Estimated by a model fitted to DFT

Q: What does ML-predicted r2SCAN+rVV10 give for P63/mmc Mo2GaC(10-12) on Fm-3m ZrC(100)?
A: The work of separation is 2.09 J/m².